Output of a DFT surrogate for real and hypothetical materials (not first-principles results).

With ML-r2SCAN+rVV10 with HSE06 band edges, we obtain for a P6$_3$/mmc WSe$_2$ (0001)/Fm$\bar{3}$m NaBr (110) junction a VBM of WSe$_2$ relative to NaBr of 1.84 eV.

Calculations on a P6$_3$/mmc Ti$_2$AlC (0001) contact on C2/m Al$_2$O$_3$ (100) with ML-r2SCAN+rVV10 with HSE06 band edges (remark: this method failed a lab check) yield an n-type SBH of 1.44 eV.

Calculations on a Fm$\bar{3}$m PtIn$_2$ (110) contact on Cmcm CaSO$_4$ (001) with ML-r2SCAN+rVV10 with HSE06 band edges (remark: this method failed a lab check) yield an n-type SBH of 3.83 eV.

Calculations on non-crystalline Si$_{0.55}$Hf$_{0.39}$Al$_{0.06}$O$_{1.97}$ with ML-r2SCAN+rVV10 (remark: a learned potential made the glass) yield a Young's modulus of 85 GPa.